Calculated results with some random noise added

[approximate HSE06] alpha-Al2O3 (R-3c), vacancy on the Al sublattice and a single Ca atom replacing Al side by side (remark: Ca_Al–v_Al can rearrange into a lower defect): E(-2/-3) − E_VBM = 2.61 eV
[approximate HSE06] monoclinic ZrO2, La replacing a Zr atom paired with a H_i interstitial: complex binding energy, La_Zr(0) + H_i(+1) → La_Zr–H_i(+1) = 0.65 eV
[approximate r2SCAN] wurtzite AlN, Ca on the Al site paired with a Al vacancy in charge state -4 (remark: The guest and the vacancy have formal charges of one sign, so they may repel, and be kept together only by the definition): migration barrier (within the (0 0 1) plane) = 2.68 eV
[approximate HSE06] wurtzite ZnO (P63mc), Ag_Zn-Cl_O complex: energy gain upon Ag_Zn(0) + Cl_O(+1) → Ag_Zn–Cl_O(+1) = 0.29 eV
[approximate HSE06] zinc-blende CdTe (F-43m), I on Te's site next to a vacancy of Cd: stabilization energy of the pair in I_Te(+1) + v_Cd(0) → I_Te–v_Cd(+1) = 0.61 eV
[approximate HSE06] beta-Si3N4 (P63/m), B on Si's site next to interstitial O (remark: the host may rearrange around B_Si–O_i(-3); B_Si–O_i can rearrange into a lower defect; the host may rearrange around O_i(-2)): binding energy (positive if they attract) (Fermi level at the conduction band's bottom) = -0.63 eV
[approximate HSE06] bixbyite In2O3, Hf occupying one In site next to a single O vacancy: binding energy (positive if they attract) (Hf_In(+1) + v_O(+1) → Hf_In–v_O(+2)) = -0.43 eV
[approximate HSE06] diamond cubic Si (Fd-3m), As on Si's site next to Se on Si's site: transition level above valence band (+1/0) = 1 eV
[approximate HSE06] zinc-blende GaP, missing P atom next to a H_i interstitial (remark: v_P–H_i can rearrange into a lower defect): 0/-1 charge-state transition energy above the VBM = 1.82 eV
[approximate HSE06] zinc-blende GaAs, Mg_Ga-O_As complex (remark: the host may rearrange around O_As(-1)): binding energy (positive if they attract) (Fermi level at the conduction band's bottom) = 0.83 eV
[approximate HSE06] 2H-MoS2 (P63/mmc), Cl_S-O_S complex: complex binding energy for total charge 0 = 0.02 eV
[approximate HSE06] HfZrO4 (Pc), Ta on Hf's site next to a vacancy of Zr, an ordered alloy (remark: some electrons of Ta_Hf–v_Zr(-7) may be the host's own; Ta_Hf–v_Zr(-7) may not be converged; Ta_Hf–v_Zr can rearrange into a lower defect; some electrons of Ta_Hf(-3) may be the host's own; v_Zr can rearrange into a lower defect): fixed-charge binding energy (q = -7) = -1.62 eV
[approximate HSE06] hexagonal La2O3, Ge replacing a La atom next to N on the O site (remark: Ge_La–N_O(+5) may not be converged; N_O(+4) may not be converged): association energy for Ge_La(+1) + N_O(+4) → Ge_La–N_O(+5) = 0.77 eV
[approximate r2SCAN] Y2O3, Ti on interstitial sites in charge state +2, bixbyite, unpaired electrons: 2: migration energy (in all three dimensions) = 2 eV
[approximate HSE06] wurtzite GaN, C_Ga-V_N complex (remark: C_Ga–v_N can rearrange into a lower defect): transition level above valence band (+4/+2) = 0.47 eV
[approximate HSE06] monoclinic HfO2, Lu atom occupying a Hf site next to Ta at a Hf site: fixed-charge binding energy for Lu_Hf(-1) + Ta_Hf(0) → Lu_Hf–Ta_Hf(-1) = 0.32 eV